## PaCo2B2 (No. 139)
ML-r²SCAN results
shear modulus: 127 GPa